Predictions of a model fitted to DFT for materials that may not exist:

Y9Ta2NbO21 (P3) was studied in ML-r2SCAN meta-GGA, where its hole Fröhlich coupling constant equals 5.7.
LaBiSe2O (R-3) was studied in ML-r2SCAN+rVV10 and r2SCAN, where its hole Fröhlich coupling constant equals 1.50.
RaSr5Te6 (C2/m) was studied in ML-r2SCAN+rVV10 and r2SCAN, where its hole Fröhlich coupling constant equals 1.82.
Sr6BiTe3Pb3O23 (P312) was studied in ML-r2SCAN meta-GGA, where its hole Fröhlich coupling constant equals 6.1.
Within ML-r2SCAN meta-GGA, InGaSbAs (I-4) is found to have a hole Fröhlich coupling constant of 0.101.
BaCa5Te6 (C2/m) was studied in ML-r2SCAN+rVV10 and r2SCAN, where its hole Fröhlich coupling constant equals 1.39.
Within ML-r2SCAN+rVV10 and r2SCAN, MgZn35Te7Se28S (P-62m) is found to have a hole Fröhlich coupling constant of 0.91.
Ba3GeO (Pnma) was studied in ML-r2SCAN meta-GGA, where its hole Fröhlich coupling constant equals 0.72.
Cu2MgSiP2S2 (C2) was studied in ML-r2SCAN meta-GGA, where its hole Fröhlich coupling constant equals 0.58.
SrO3 (Aea2) was studied in ML-r2SCAN meta-GGA, where its hole Fröhlich coupling constant equals 7.3.
Within ML-r2SCAN+rVV10 and r2SCAN, AuSbSe3 (Pnma) is found to have a hole Fröhlich coupling constant of 0.77.
Within ML-r2SCAN meta-GGA, AcLa3Tb4S12 (Pnma) is found to have a hole Fröhlich coupling constant of 1.93.
Li3NbO4 (C2/m) was studied in ML-r2SCAN meta-GGA, where its hole Fröhlich coupling constant equals 4.7.
Ba4Sr3Ge2As6 (Cc) was studied in ML-r2SCAN+rVV10 and r2SCAN, where its hole Fröhlich coupling constant equals 1.53.
Within ML-r2SCAN meta-GGA, Li3CuO2F2 (Cmmm) is found to have a hole Fröhlich coupling constant of 4.8.
AgGaSeO (Cc) was studied in ML-r2SCAN meta-GGA, where its hole Fröhlich coupling constant equals 1.37.
Within ML-r2SCAN+rVV10 and r2SCAN, RaSb2F12 (P-1) is found to have a hole Fröhlich coupling constant of 25.1.
Within ML-r2SCAN meta-GGA, CsMgNbO4 (F-43m) is found to have a hole Fröhlich coupling constant of 9.5.
Within ML-r2SCAN meta-GGA, BaZnMo3SO10 (Cmcm) is found to have a hole Fröhlich coupling constant of 5.7.
Within ML-r2SCAN+rVV10 and r2SCAN, SrCaHgAs2 (Cmc21) is found to have a hole Fröhlich coupling constant of 0.61.
Within ML-r2SCAN meta-GGA, MgGeN2 (R-3m) is found to have a hole Fröhlich coupling constant of 1.77.
Within ML-r2SCAN meta-GGA, CaSe2O5 (P21/c) is found to have a hole Fröhlich coupling constant of 7.9.
Within ML-r2SCAN meta-GGA, CuPSiS4 (Imma) is found to have a hole Fröhlich coupling constant of 0.68.
Within ML-r2SCAN+rVV10 and r2SCAN, CoSiAsSe (P3m1) is found to have a hole Fröhlich coupling constant of 0.143.
Within ML-r2SCAN meta-GGA, LiBa3TaO6 (R-3c) is found to have a hole Fröhlich coupling constant of 5.9.
Ca3PBr3 (Pm-3m) was studied in ML-r2SCAN+rVV10 and r2SCAN, where its hole Fröhlich coupling constant equals 2.01.
Within ML-r2SCAN+rVV10 and r2SCAN, CsBaP (P63/mmc) is found to have a hole Fröhlich coupling constant of 1.51.
Within ML-r2SCAN meta-GGA, Zr2TiPd4Sb4 (I-42m) is found to have a hole Fröhlich coupling constant of 0.152.
Within ML-r2SCAN meta-GGA, Eu12Nb4Cl18O13 (P-31m) is found to have a hole Fröhlich coupling constant of 12.5.
Within ML-r2SCAN+rVV10 and r2SCAN, CuMo2N2O10 (P-1) is found to have a hole Fröhlich coupling constant of 4.4.
Within ML-r2SCAN meta-GGA, KCaH3 (Pm-3m) is found to have a hole Fröhlich coupling constant of 4.7.
Within ML-r2SCAN meta-GGA, ordered CaSe0.2Te0.8 (C2/m) is found to have a hole Fröhlich coupling constant of 1.35.